{"formula": "monolayer Bi2Te3 on TaC(100)", "xc": "ML-r2SCAN+rVV10", "unrelaxed work of separation W_sep [J m-2]": 0.67}
{"formula": "melt-quenched amorphous Zn0.4P0.25La0.23K0.12O1.43", "xc": "ML-r2SCAN+rVV10", "remark": "a learned potential made the glass", "energy of formation from the elements [eV per atom]": -2.60}
{"formula": "hexagonal AuCuGa2O4", "sg": "P-6m2", "xc": "ML-r2SCAN", "formation energy per atom [eV per atom]": -1.42}
{"formula": "AgInTe2(110)/LiF(100)", "xc": "ML-r2SCAN+rVV10 with HSE06 band edges", "VBO (AgInTe2 relative to LiF) [eV]": 4.61}
{"formula": "tetragonal CoHf4Ni", "sg": "I422", "xc": "ML-r2SCAN", "formation energy per atom [eV per atom]": -0.24}
{"formula": "monoclinic C2HfN4", "sg": "C2/c", "xc": "ML-r2SCAN, quasi-harmonic to first order", "r2SCAN-calculated average linear thermal expansivity at room temperature [ppm/°C]": 6.8}
{"formula": "MgZr2Ir9", "sg": "P4/mmm", "xc": "ML-r2SCAN", "plasma frequency ωp [eV]": 5.08}
{"formula": "monoclinic Bi2O11Sr2Yb4", "sg": "Pc", "xc": "ML-r2SCAN", "mh [m_0]": 4.4}
{"formula": "MgAs4(101)/SrTiO3(100), lattice match 2", "xc": "ML-r2SCAN+rVV10 with HSE06 band edges", "VBO (MgAs4 relative to SrTiO3) [eV]": 2.65}
{"formula": "tetragonal CoO4SmSr", "sg": "I4mm", "xc": "ML-r2SCAN", "remark": "4f levels left out", "predicted energy band gap [eV]": 0.97}
{"formula": "triclinic F6GdRh", "sg": "P-1", "case": "Gd–Rh antisite pair, charge: 0", "xc": "ML-r2SCAN", "swap energy ΔE_swap for two nearby atoms [eV]": 2.36}
{"formula": "Sr3Te2O9", "sg": "P63/mmc", "xc": "ML-r2SCAN", "ε_elec from r2SCAN": 3.37}
{"formula": "a-Co45Cu40P15", "xc": "ML-r2SCAN", "remark": "a learned potential made the glass; the modulus is about 15% above a fully relaxed glass's", "E [GPa]": 122}
{"formula": "HfZr2Sn4Sb2", "sg": "C2", "case": "(100) surface", "xc": "ML-r2SCAN+rVV10", "surface energy per unit area [J m-2]": 1.19}
{"formula": "orthorhombic Mg3S2Se", "sg": "Immm", "case": "Br_S defect", "xc": "ML-r2SCAN with HSE06 band edges", "remark": "further charges may be stable", "(+1/0) thermodynamic transition level above the valence band edge [eV]": 3.23}
{"formula": "orthorhombic AlHf2N9Si4", "sg": "Pbca", "xc": "ML-HSE06", "predicted energy band gap [eV]": 3.54}